Formula; Space group; Case; Functional; Result
HgZrS3(001) surface; Pnma; -; ML-DFT (r2SCAN); meta-GGA (r2SCAN) adsorption energy for *H 0.84 eV
Cr3Mo2Ge3; P63/mcm; (0001) surface; an ML model of the study of adsorption in HSE06 (starting from r2SCAN's structures); adsorption energy E_ads of H at the HSE06 level -0.78 eV
Ru2NbLa(104) surface; P4/mmm; -; ML-RPBE; RPBE ΔE_ads(*Cl) -2.24 eV
MnPaB3(010) surface; Cmcm; -; ML-RPBE; RPBE ΔE_ads(*H) -0.42 eV
WSnCu6Se8(100) surface; F-43m; -; ML-RPBE; RPBE ΔE_ads(*H) 0.51 eV
Ni5Pt7; Cmmm; (150) surface; ML-RPBE; RPBE ΔE_ads(*H) -0.37 eV
Ga2TiMgB3(110) surface; I4mm; -; ML-RPBE; RPBE ΔE_ads(*H) -0.50 eV
Rh; Fm-3m; (111) surface; ML-RPBE; RPBE ΔE_ads(*H) -0.41 eV
Pd2NiBiP3(0001) surface; P3m1; -; ML-DFT (r2SCAN); r²SCAN adsorption energy of CH3 0.51 eV
HfGe2N(100) surface; Cmmm; -; an ML model of the study of adsorption in HSE06 (starting from r2SCAN's structures); adsorption energy E_ads of H at the HSE06 level -0.39 eV
GaY5Ca2Se3O8(111) surface; Cc; -; an ML model of the study of adsorption in HSE06 (starting from r2SCAN's structures); adsorption energy E_ads of H at the HSE06 level 0.04 eV
SmScAl; Pnma; (101) surface; ML-RPBE; RPBE ΔE_ads(*N) -2.52 eV
ScCeRb2S4(001) surface; P2/m; -; an ML model of the study of adsorption in HSE06+D4 (starting from r2SCAN's structures); OH adsorption energy (HSE06+D4) -0.78 eV
Sn2GaGd(010) surface; Cmcm; -; an ML model of the study of adsorption in HSE06 (starting from r2SCAN's structures); adsorption energy E_ads of C at the HSE06 level 3.45 eV
BaAg2SiS4; I222; (010) surface; an ML model of the study of adsorption in HSE06+D4 (starting from r2SCAN's structures); HCOO adsorption energy (HSE06+D4) -0.66 eV
Rb2AuAsS4; P21/m; (10-1) surface; ML-BEEF-vdW, on RPBE's structures; E_ads(O) from BEEF-vdW 1.77 eV
MnSO4(110) surface; P2/c; -; an ML model of the study of adsorption in HSE06 (starting from r2SCAN's structures); HSE06 adsorption energy of H2O -0.91 eV
Bi4GeS7; P-3m1; (01-11) surface; ML-RPBE; RPBE ΔE_ads(*H) 0.37 eV
Ti5Sb3P(10-10) surface; P63/mcm; -; an ML model of the study of adsorption in HSE06+D4 (starting from r2SCAN+rVV10's structures); CO adsorption energy (HSE06+D4) -2.10 eV
SnMgP2(100) surface; I-4; -; ML-RPBE; ΔE_OH* (RPBE) -0.61 eV
Ti5Ge3C(10-11) surface; P63/mcm; -; ML-RPBE; RPBE ΔE_ads(*N) -1.68 eV
Ba2SiB2F14(011) surface; P-1; -; ML-RPBE; RPBE ΔE_ads(*H) 1.71 eV
HfAgGe2; P4/nmm; (112) surface; ML-RPBE; ΔE_CO* (RPBE) -0.97 eV
EuMo6S8; R-3; (8-3-52) surface; an ML model of the study of adsorption in HSE06 (starting from r2SCAN's structures); adsorption energy E_ads of S at the HSE06 level -0.15 eV